Calculated results with some random noise added

Task: estimate the approximate HSE06 hybrid DFT result for a nearest-neighbor V_C–F_C pair in 4H-SiC (space group P6₃mc).
Answer: E_bind (isolated defects minus complex) for (F_C–V_C)••• from F_C• + V_C•• 0.42 eV

Task: estimate the approximate HSE06 hybrid DFT result for a nearest-neighbor W_Hf–Lu_Hf pair in monoclinic HfO₂ (remark: some electrons of W_Hf(-3) may be the host's own).
Answer: E_bind (isolated defects minus complex) for EF at the CBM -0.46 eV

Task: estimate the approximate HSE06 hybrid DFT result for Hf on Al's site next to a vacancy of Al in theta-Al2O3 (space group C2/m).
Answer: E_bind (isolated defects minus complex) for (Hf_Al–V_Al)• from Hf_Al• + V_Al× 0.54 eV